These calculated values have been blurred a little, so none is exact

Calculations on a complex of As substituting for Ga and Cu at a Ga site in zinc-blende GaAs (F-43m) with approximate HSE06 (remark: at or just beyond a band edge in HSE06) yield an energy of the -1/-2 transition below the conduction band bottom of 0.3 eV.
Calculations on the Au_Si substitutional defect in the first coordination shell of an extra Fe atom between lattice sites in silicon with approximate HSE06 yield a +1/0 level below the conduction band minimum of 0.43 eV.
Calculations on B on Ge's site next to interstitial H in zinc-blende SiGe (F-43m) (an ordered alloy) with approximate HSE06 yield a ε(0/-2) measured down from the conduction band edge of 0.94 eV.
Calculations on a Mg atom occupying a Ga site in β-Ga2O3 with approximate HSE06 yield a +1/0 thermodynamic level below the CBM of 3.51 eV.
Calculations on a nitrogen interstitial in wurtzite AlN with approximate HSE06 yield a +1/0 transition level relative to the CBM (downward) of 3.56 eV.
With approximate HSE06, we obtain for one N atom in place of a host O atom adjacent to the N-on-O substitution in rhombohedral LaAlO3 a distance of the +4/+3 level below the conduction band of 4.59 eV.
Calculations on a complex of carbon on the silicon site and a fluorine atom occupying a carbon site in 4H-SiC (P63mc) with approximate HSE06 yield a transition level below conduction band (+1/0) of 1.13 eV.